Machine-learning estimates, not calculations

With ML-estimated r²SCAN+rVV10, we obtain for Ca(001) on MgF2(100) (rutile structure) (remark: this method failed a lab check: a work of adhesion's change between two substrates) a work of separation W_sep of 0.51 J m⁻².
With ML-estimated r²SCAN+rVV10, we obtain for Ta (100)/Nb4N5 (100) a work of separation W_sep of 3.59 J m⁻².
With ML-estimated r²SCAN+rVV10, we obtain for Pt2Si3 (0001)/Sr (0001) a work of separation W_sep of 2.34 J m⁻².
Calculations on tetragonal MoO2 (101)/TlAgTe (101) with ML-estimated r²SCAN+rVV10 (remark: this method failed a lab check: work of separation) yield a work of separation W_sep of 0.96 J m⁻².
With ML-estimated r²SCAN+rVV10, we obtain for LaSn3 (110)/TaSe3 (001) a work of separation W_sep of 1.11 J m⁻².
Calculations on Sn (100)/Ca3GeO (110) with ML-estimated r²SCAN+rVV10 (remark: this method failed a lab check: work of separation) yield a work of separation W_sep of 1.39 J m⁻².
Calculations on NdTe (100)/K3AuO (100) with ML-estimated r²SCAN+rVV10 (remark: this method failed a lab check: work of separation) yield a work of separation W_sep of 0.45 J m⁻².
Calculations on P-3m1 Ni2In3(01-11) on I-4 Ni3P(100) with ML-estimated r²SCAN+rVV10 yield a work of separation W_sep of 2.7 J m⁻².